The following values are all machine-learning estimates of the named functional's results, rather than calculations or measurements. Some random noise has been added.

Evaluating the film-substrate work of separation (including relaxation, with the impurity remaining on the surface where it is more stable) for Sb(0001) in contact with B-terminated aluminium diboride-type HfB2(0001) across an interface containing 8.8 Zr atoms per square nanometre (remark: this method has passed no lab check, and failed one on pairs that react) with surrogate r2SCAN+rVV10 gives 3.5 J/m².
For the complex formed by Cd substituting for Si and Al substituting for Ge in zincblende SiGe (ordered mixed crystal), we find the surrogate HSE pairing energy (positive if bound) for neutral pair from neutral constituents to be 0.40 eV.
The E$_{bind}$ for neutral pair from neutral constituents (positive means attraction) for a complex of an interstitial Co atom and an interstitial H atom ($\mathrm{Co_{i}}$–$\mathrm{H_{i}}$) in silicon-I, according to surrogate HSE, is 1.7 eV.
If surrogate HSE is used for a defect pair of a vanadium interstitial defect and a F interstitial defect in C-type Y₂O₃, the resulting binding energy for neutral defects (isolated defects minus complex) is 4.19 eV.
